Machine-learning estimates, not calculations

With ML-HSE06, we obtain for the nearest-neighbour configuration of Mo substituting for Hf and interstitial F in monoclinic HfO2 (remark: shallow levels aren't counted) a transition level above valence band (-1/-2) of 4.7 eV.